Throughout this document, values are a machine-learned model's estimates of what the named functional would produce, not calculations or measurements. Some random noise has been added.

Within the surrogate r2SCAN meta-GGA approximation, the interface segregation energy (referenced to the dopant inside the semiconductor, negative if the best interface site attracts it) for In at a site normally held by Ge at the boundary between Ge(100) and a film of Eu (remark: an idealized interface) takes the value about -0.71 eV.
As for a dopant-vacancy complex of composition Sb3V in Si-I after capturing a single Hf interstitial, the incremental binding energy (separate cluster and interstitial minus the combined complex, all neutral) with surrogate HSE06 hybrid DFT comes out at 2.0 eV.
Density functional theory with surrogate r2SCAN+rVV10 puts the separation energy per unit area (after relaxation, impurity kept on the side that minimizes the energy) for an interface holding B at an areal density of 9.2 nm^-2 between NiAl(110) and VSi-ended V3Si(001) (A15 type) (remark: this method has passed no lab check, and failed one on pairs that react) at about 3.86 J/m².
The relaxed separation work for a film of Ru(0001) on TaN(11-20) (ε-TaN structure) with 0.59 ML of Zr at the interface (remark: not checked against measurements), according to surrogate r2SCAN meta-GGA, is 3.30 J/m².
With surrogate r2SCAN meta-GGA, the relaxed separation work (lower of the values for leaving the impurity on the film or on the substrate) for an interface holding 1.1e15 B atoms per square centimetre between Rh(001) and BaWO4(001) (scheelite type) (remark: not checked against measurements) is about 0.8 J/m².
When ScB2(10-11) (aluminium diboride type) covered first with 4.8e14 atoms/cm² of F and then with Ca(001) (remark: not checked against measurements) is treated with surrogate r2SCAN meta-GGA, the relaxed work of separation is 1.82 J/m².
Our surrogate HSE06 hybrid DFT estimate of the full dissociation energy (cost of separating the cluster into a vacancy and individual dopants, all neutral) for the SeGeV cluster in diamond cubic silicon is 3.4 eV.
Within the surrogate r2SCAN+rVV10 approximation, the film-substrate work of separation (including relaxation, with the impurity remaining on the surface where it is more stable) for Mo-ended Mo2B(001) (CuAl2 type) covered first with 1.25 ML of O and then with Y(0001) (remark: this method has passed no lab check, and failed one on pairs that react) takes the value 1.41 J/m².
Based on surrogate HSE06 hybrid DFT, the binding energy Eb (neutral pair from neutral constituents, positive = bound) for an arsenic–vacancy defect pair (As_{Si}–V_{C}) in zincblende carborundum is estimated at 1.9 eV.
With the surrogate HSE06 hybrid DFT functional, the binding energy of the added interstitial for interstitial F added to the dopant-decorated vacancy Si3V in germanium (remark: all defects neutral) works out to about 2.24 eV.
The value we adopt for the surrogate r2SCAN meta-GGA segregation energy (energy change on moving the dopant from inside the semiconductor to its most stable interface site) of Be occupying one Ge site at the Ir/Ge(100) interface (remark: an idealized interface) is -1.0 eV.
With exchange and correlation described by surrogate HSE06 hybrid DFT, the total binding energy for the MgPV complex in diamond-cubic Ge (remark: all defects neutral) is 3.3 eV.
Using surrogate HSE06 hybrid DFT, we find that the binding energy (> 0 is attractive) for neutral pair from neutral constituents for a nearest-neighbor Ti$_\text{Ge}$–Mn$_\text{Ge}$ pair in α-Ge is 1.3 eV.
Surrogate HSE06 hybrid DFT | a Ta_{i}-Pd_{i} pair in sinoite (disilicon dinitride oxide) | complex binding energy (positive = bound) for neutral defects | 2.19 eV
The work of separation (relaxed, with the impurity staying on whichever surface gives the lower energy) for the NiAl(110)/Mo2C(111) (ζ-Fe2N type) interface with 5.1e14 H atoms per square centimetre (remark: not checked against measurements), according to surrogate r2SCAN meta-GGA, is 1.8 J/m².
[surrogate HSE06 hybrid DFT] The binding energy (neutral pair from neutral constituents, positive = bound) for a substitutional Co impurity at the Ge site neighboring a Zn interstitial in zinc-blende Si0.5Ge0.5 (ordered alloy) is 2.2 eV.
